Estimated by a model fitted to DFT

crystal	theory	remark	ideal work of separation [J/m2]
film of Ta₃B₂(100) on TaIr₃(110)	ML-r²SCAN+rVV10	-	5.6
MgF₂(100) (rutile type) covered by V(110)	ML-r²SCAN+rVV10	this method failed a lab check: a work of adhesion's change between two substrates	0.8
film of GeSe(100) on NaInS₂(101̄4)	ML-r²SCAN+rVV10	-	0.3
film of CaNb₂O₄(100) on PdSe₂(001)	ML-r²SCAN+rVV10	-	1.2
film of Pt₆Si₅(001) on Ru(0001)	ML-r²SCAN+rVV10	-	4.5
film of MgSb₂O₆(100) on BeO₂H₂(001)	ML-r²SCAN+rVV10	-	1.6
film of Zr₃Te(101) on LaZn₅(101̄0)	ML-r²SCAN+rVV10	-	2.3
film of TaRu(101) on LuMg(100)	ML-r²SCAN+rVV10	-	3.2
film of YPt₃(110) on K(100)	ML-r²SCAN+rVV10	-	1.8
SnO2-terminated BaSnO₃(001) (cubic perovskite type) covered by NiAl(110)	ML-r²SCAN+rVV10	this method failed a lab check: a work of adhesion's change between two substrates	2.2
film of BaNbO₃(100) on Fe₂B(101)	ML-r²SCAN+rVV10	-	2.6
film of Ti₃Al(101̄0) on ThN(100)	ML-r²SCAN+rVV10	-	2.6
ZrO₂(001) (tetragonal zirconia structure) covered by Ba(110)	ML-r²SCAN+rVV10	this method failed a lab check: a work of adhesion's change between two substrates	1.3
film of AgGaS₂(101) on ScNiSb(110)	ML-r²SCAN+rVV10	-	1.6
film of Ir₂P(111) on Ta₂C(101̄0)	ML-r²SCAN+rVV10	-	5.5
Pm-3m HoTl(100) on F-43m VFeSb(100)	ML-r²SCAN+rVV10	this method failed a lab check: work of separation	3.1